Estimates from a network trained on simulations for real and hypothetical materials (not first-principles results).

Crystal & Symmetry & Case & Theory & Result \\
\hline
ZnSnAsP & I212121 & - & ML-r2SCAN & vibrational Helmholtz free energy at 298 K -17 meV/atom \\
Zr2CoIrSn2 & Pm & - & ML-r²SCAN shifted to the HSE06 gap & direct optical absorption onset E_onset at 1 μm⁻¹ 1.59 eV \\
ordered Cs0.125KRb0.875GeO3 & P4/mmm & at 300 K & ML-r2SCAN & percentage of κ_lat carried by phonon coherences 49.9 \\
HoAgS2 & P41212 & - & ML-r²SCAN and r²SCAN+rVV10 & electronic polarisability 13.4 Å³ per formula unit \\
Sc2GaAlTe6 & Cm & - & ML-r²SCAN + spin-orbit coupling & conduction-electron spin splitting 4.1 meV \\
ZrPt2Cr & Pmmn & - & ML-r2SCAN & mean ε2 over 800–2500 nm (interband only, no Drude term) 35.9 \\
AlBr2Cl & Amm2 & - & ML-r²SCAN+rVV10 shifted to the HSE06 gap & direct absorption coefficient at 589 nm 0.0 per μm \\
ErAgOS & Pcca & - & ML-r²SCAN + spin-orbit coupling & spin-splitting parameter α of the conduction band 0.0000 eV Å \\
ordered BeHf0.5Ti0.5N2 & Cc & - & ML-PBEsol & volume 9.80 Å3/atom \\
GdPtSi3 & P2/m & - & ML-r2SCAN & reflectance at a wavelength of 550 nm 47.1 % \\
Ca5Zr5Pb4 & Cccm & - & ML-HSE06 & predicted electronic band gap E_g with SOC included 0.01 eV \\
BaRh2GaP & P4/m & - & ML-r2SCAN & v_l 4.37 km/s \\